According to ML-r²SCAN, a (100) slab of tetragonal Ni2 Sn1 V1 [No. 123] has a work function of 4.27 eV.

According to ML-r²SCAN, a-CaNbZrB (atomic ratio Ca:Nb:Zr:B = 54:22:12:12) (remark: a learned potential made the glass; the modulus is about 15% above a fully relaxed glass's) has a Young's modulus of 26.8 GPa.

According to ML-r²SCAN, the (K_Ga + Ga_K) defect complex in orthorhombic KGaO2 (potassium metagallate) [No. 33] (charge: 0) has an energy to exchange two nearby atoms of 4.20 eV.

At the ML-r²SCAN level, crystalline Y3TiN4 in contact with amorphous HfSiO4 (remark: a learned potential made the glass) shows a unrelaxed work of separation of 1.95 J/m².

According to ML-r2SCAN+rVV10, non-crystalline NdGeSe (atomic ratio Nd:Ge:Se = 15:19:66) (remark: a learned potential made the glass) has a formation energy of -0.60 eV/atom.

According to ML-r²SCAN, monoclinic Cu2 Ir5 Zn2 [No. 12] has a plasma frequency of 3.52 eV.

According to ML-r²SCAN, TaCr2 on GaN(10-10) has an interface energy of 1.55 J/m².

At the ML-r2SCAN+rVV10 with HSE06 band edges level, a Hf(0001) coating on Ta2O5(111) shows an electron barrier of 0.55 eV.